crystal & space group & functional & result \\
\hline
Ga5Al5Rb4Cs6Se12S8 & C2/c & ML-HSEsol & static dielectric constant κ 8 \\
HgCa2Cl6 & P2_1/c & ML-r2SCAN+rVV10 & bulk modulus K 27 GPa \\